These calculated values have been blurred a little, so none is exact

| formula | system | theory | transition level above valence band (0/-1) [eV] |
|---|---|---|---|
| ferroelectric orthorhombic HfO2 | Si_Hf–Sc_Hf pair | approximate DFT-HSE06 | 1.43 |